ML estimates for real and hypothetical materials (not simulated directly)

ML-SCAN gives Zn4PTeSeI (I-4, no. 82) a predicted band gap of 1.91 eV.